Surrogate-model predictions for possibly hypothetical materials:

With ML-r2SCAN, we obtain for ZrPtCuZn in P21/c a plasma frequency of 3.39 eV. With ML-r2SCAN, we obtain for Ta3FeCu4 intermetallic in Pmmm a plasma frequency of 3.83 eV. With ML-r2SCAN+rVV10, we obtain for the cesium lanthanum indium telluride CsLa4InTe4 in P-31m a plasma frequency of 1.38 eV. With ML-r2SCAN, we obtain for HfTiSnMg intermetallic in P-6m2 a plasma frequency of 2.74 eV. Calculations on Y3Ga3Ag6Pt intermetallic in P3c1 with ML-r2SCAN yield a plasma frequency of 3.78 eV. With ML-r2SCAN, we obtain for CoGa5TiMg8Ba2 in P31m a plasma frequency of 2.36 eV. Calculations on Cu4Ag intermetallic in P4/nmm with ML-r2SCAN yield a plasma energy ħω_p (r2SCAN) of 8.50 eV. Calculations on the calcium silver antimonide CaAg2Sb2 in Cmcm with ML-r2SCAN yield a plasma frequency of 4.69 eV. Calculations on TaNb2Ge in I-4 with ML-r2SCAN yield a plasma energy ħω_p (r2SCAN) of 1.71 eV. With ML-r2SCAN, we obtain for Mg4Pd5Be in Cmmm a plasma frequency of 6.22 eV. With ML-r2SCAN, we obtain for the yttrium rhodium germanide Y3Rh2Ge4 in C2/m a plasma frequency of 2.99 eV. With ML-r2SCAN, we obtain for the lithium magnesium scandium nitride LiMg14ScN4 in I-4m2 a plasma frequency of 4.07 eV. With ML-r2SCAN, we obtain for La12Pd5In in Immm a plasma frequency of 1.81 eV. Calculations on CaSr12Ge5N3 in I4/mmm with ML-r2SCAN yield a plasma frequency of 1.48 eV. Calculations on CaPdAl5 in P4/mmm with ML-r2SCAN yield a plasma frequency of 5.26 eV. Calculations on Zr6YDyN6O2 in P4/nbm with ML-r2SCAN yield a plasma frequency of 5.59 eV. Calculations on Ba2Pd2Ca intermetallic in C2/c with ML-r2SCAN yield a plasma frequency of 2.06 eV. With ML-r2SCAN, we obtain for SrCa2Mg2 intermetallic in P4/mbm a plasma frequency of 3.86 eV. With ML-r2SCAN, we obtain for N4Sr in I4/m a plasma frequency of 3.10 eV. With ML-r2SCAN, we obtain for the barium palladium zinc antimonide Ba2Pd4ZnSb3 in P-4m2 a plasma frequency of 3.80 eV. With ML-r2SCAN, we obtain for the hafnium beryllium boride Hf3BeB5 in P-62m a plasma frequency of 4.95 eV. Calculations on BaGeSn2 in Cmcm with ML-r2SCAN yield a plasma frequency of 4.26 eV. With ML-r2SCAN, we obtain for Mn2Ti3In intermetallic in Cmmm a plasma frequency of 2.82 eV. Calculations on Sn5FeIn24Mn3Ti2 in C2/m with ML-r2SCAN yield a plasma frequency of 2.90 eV.